Formula & Symmetry & Functional & Remark & Result \\
\hline
amorphous 31.8Al₂O₃–48.5MgO–19.7K₂O (mol%) & - & ML-r2SCAN+rVV10 & a learned potential made the glass & mean bond length 2.23 Å \\
Sn₄MnPtLa₂ & No. 38 & ML-r2SCAN & - & least unscreened plasma energy over polarisations 1.9 eV \\
Mg₆La₂Ge₃ & No. 189 & ML-r2SCAN & - & lowest plasma frequency 1.1 eV \\
LaPt3S8 & R-3m & ML-r2SCAN+rVV10 & - & mean phonon frequency 225 cm-1 \\